Properties predicted by machine learning for real and hypothetical materials.

ML-HSE06 hybrid DFT run on Ce1 Hg1 O3 Rb1 (C2/m), Ce self-interstitial (Ce_i) (remark: further charges may be stable) finished: transition level ε(+/0) measured from the VBM = 2.29 eV
ML-HSE06 hybrid DFT run on Se4 Sn1 Sr3 (Pmm2), F-for-Se substitution (F_Se) (remark: further charges may be stable) finished: transition level ε(+/0) measured from the VBM = 1.17 eV
ML-r²SCAN with HSE06 band edges run on Ba1 Ga4 O7 (C2/c), N-for-O substitution (N_O) (remark: further charges may be stable) finished: transition level ε(+/0) measured from the VBM = 0.97 eV
ML-DD-RSH-CAM run on yttrium(III) selenide (C2/m), As-for-Se substitution (As_Se) (remark: further charges may be stable) finished: transition level ε(+/0) measured from the VBM = 0.67 eV
ML-r²SCAN with HSE06 band edges run on tetragonal calcium tungstate, N-for-O substitution (N_O) (remark: further charges may be stable) finished: transition level ε(+/0) measured from the VBM = 1.88 eV
ML-HSE06 hybrid DFT run on magnesium selenate (Cmcm), N-for-O substitution (N_O) (remark: further charges may be stable) finished: transition level ε(+/0) measured from the VBM = 1.73 eV
ML-r²SCAN with HSE06 band edges run on Na1 O8 S2 Tm1 (P21/m), Cl-for-O substitution (Cl_O) (remark: further charges may be stable; 4f levels left out) finished: transition level ε(+/0) measured from the VBM = 3.49 eV
ML-HSE06 hybrid DFT run on Ba1 O5 Pd1 Sm2 (P4/mbm), Pd-on-Ba antisite (Pd_Ba) (remark: further charges may be stable; 4f levels left out) finished: transition level ε(+/0) measured from the VBM = 0.56 eV
ML-HSE06 hybrid DFT run on gallium arsenide (F-43m), S-for-As substitution (S_As) (remark: further charges may be stable) finished: transition level ε(+/0) measured from the VBM = 1.37 eV
ML-r²SCAN+rVV10 with HSE06 band edges run on Ag1 La1 S1 Se2 Sr1 (Cmcm), Zr-for-La substitution (Zr_La) (remark: further charges may be stable) finished: transition level ε(+/0) measured from the VBM = 1.82 eV
ML-HSE06 hybrid DFT run on Bi4P2O11 (P-1), P vacancy (remark: further charges may be stable) finished: transition level ε(+/0) measured from the VBM = 1.12 eV
ML-DD-RSH-CAM run on AlOsCO6 (P-1), N on O's site (remark: further charges may be stable) finished: transition level ε(+/0) measured from the VBM = 0.89 eV
ML-DD-RSH-CAM run on Bi7 O18 Ta3 (P1), vanadium-for-Ta substitution (remark: further charges may be stable) finished: transition level ε(+/0) measured from the VBM = 0.74 eV
ML-HSE06 hybrid DFT run on Cu1 P10 (P-1), vacant P site (Va_P) (remark: further charges may be stable) finished: transition level ε(+/0) measured from the VBM = 0.18 eV
ML-HSE06 hybrid DFT run on La1 Mo2 O9 Y1 (C2/c), vacant O site (Va_O) (remark: further charges may be stable) finished: transition level ε(+/0) measured from the VBM = 4.13 eV